# Neural-network predictions for known or invented materials

At the ML-HSE06 + spin-orbit coupling level, the InGaAs (In content 75%)/In$_{0.125}$Al$_{0.875}$As$_{0.8125}$Sb$_{0.1875}$ interface on a (001) In$_{0.75}$Al$_{0.25}$As substrate (remark: this method failed a lab check) shows a valence band offset ΔE$_v$ (positive if lower in In$_{0.125}$Al$_{0.875}$As$_{0.8125}$Sb$_{0.1875}$) of 0.13 eV.
According to ML-r2SCAN and r2SCAN+rVV10, Cs$_2$Ag$_2$TiSe$_4$ in P4$_2$/mcm has a clamped-ion dielectric permittivity ε(∞) of 5.24.
According to ML-HSE06 + spin-orbit coupling, the HgMgSe (Hg content 62.5%)/AlAsP (P content 75%) interface on a (001) InP substrate (remark: this method failed a lab check) has a valence band offset ΔE$_v$ (positive if lower in AlAs$_{0.25}$P$_{0.75}$) of -0.09 eV.
According to ML-r2SCAN with HSE06 band edges, Ba on S's site in HgBa3S4 in P-43m (in the growth that favours it most) (remark: further charges may be stable) has a defect formation enthalpy with the Fermi energy at midgap of 2.88 eV.